compound & method & remark & result \\
\hline
Ca₀.₅Sr₀.₅SnO₃–Ag₀.₅Na₀.₅TaO₃ heterointerface (substrate: NaTaO₃(001)) & an ML model of a dielectric-dependent hybrid + SOC & this method failed a lab check & conduction band offset of Na₀.₅Ag₀.₅TaO₃ with respect to Sr₀.₅Ca₀.₅SnO₃ -0.41 eV \\
LaYO3/Ba0.5Sr0.5TiO3 on BaSnO3(001) & an ML model of a dielectric-dependent hybrid + SOC & this method failed a lab check & conduction band offset of Ba₀.₅Sr₀.₅TiO₃ with respect to LaYO₃ -3.28 eV \\
PbHf₀.₇₅Zr₀.₂₅O₃–Pb₀.₅Sr₀.₅HfO₃ heterointerface (substrate: SrZrO₃(001)) & an ML model of a dielectric-dependent hybrid + SOC & this method failed a lab check & conduction band offset of Sr₀.₅Pb₀.₅HfO₃ with respect to PbZr₀.₂₅Hf₀.₇₅O₃ 0.82 eV \\
LaScO₃–PbTiO₃ heterointerface (substrate: PrScO₃(001)) & an ML model of a dielectric-dependent hybrid + SOC & this method failed a lab check & conduction band offset of PbTiO₃ with respect to LaScO₃ -2.76 eV \\
Ca₀.₅Sr₀.₅HfO₃–Pb₀.₅Ba₀.₅HfO₃ heterointerface (substrate: SrZr₀.₇₅Ti₀.₂₅O₃(001)) & an ML model of a dielectric-dependent hybrid + SOC & this method failed a lab check & conduction band offset of Ba₀.₅Pb₀.₅HfO₃ with respect to Sr₀.₅Ca₀.₅HfO₃ -1.48 eV \\
Ag₀.₅K₀.₅NbO₃–KNbO₃ heterointerface (substrate: BiInO₃(001)) & an ML model of a dielectric-dependent hybrid + SOC & this method failed a lab check & conduction band offset of KNbO₃ with respect to K₀.₅Ag₀.₅NbO₃ -0.10 eV \\
β-AlIn0.5Ga0.5O3/β-Al1.5Ga0.5O3 on β-Ga2O3(010) & an ML model of a dielectric-dependent hybrid + SOC & this method failed a lab check & conduction band offset of β-Al₁.₅Ga₀.₅O₃ with respect to β-AlIn₀.₅Ga₀.₅O₃ 1.44 eV \\
Pb₀.₅Ba₀.₅SnO₃–CaSnO₃ heterointerface (substrate: Ba₀.₅Ca₀.₅Zr₀.₅Hf₀.₅O₃(001)) & an ML model of a dielectric-dependent hybrid + SOC & this method failed a lab check & conduction band offset of CaSnO₃ with respect to Ba₀.₅Pb₀.₅SnO₃ 0.68 eV \\
YLuO₃–Pb₀.₅Ba₀.₅SnO₃ heterointerface (substrate: KNb₀.₇₅Sb₀.₂₅O₃(001)) & an ML model of a dielectric-dependent hybrid + SOC & this method failed a lab check & conduction band offset of Ba₀.₅Pb₀.₅SnO₃ with respect to YLuO₃ -3.56 eV \\
Na₀.₅K₀.₅NbO₃–SrGe₀.₇₅Hf₀.₂₅O₃ heterointerface (substrate: LaGaO₃(001)) & an ML model of a dielectric-dependent hybrid + SOC & this method failed a lab check & conduction band offset of SrHf₀.₂₅Ge₀.₇₅O₃ with respect to K₀.₅Na₀.₅NbO₃ 1.62 eV \\
CaZrO₃–KNb₀.₇₅Ta₀.₂₅O₃ heterointerface (substrate: GdScO₃(001)) & an ML model of a dielectric-dependent hybrid + SOC & this method failed a lab check & conduction band offset of KTa₀.₂₅Nb₀.₇₅O₃ with respect to CaZrO₃ -2.78 eV \\
La0.5Bi0.5ScO3/Sr0.5Ca0.5Sn0.25Ti0.75O3 on K0.5Ag0.5TaO3(001) & an ML model of a dielectric-dependent hybrid + SOC & this method failed a lab check & conduction band offset of Sr₀.₅Ca₀.₅Sn₀.₂₅Ti₀.₇₅O₃ with respect to La₀.₅Bi₀.₅ScO₃ -0.89 eV \\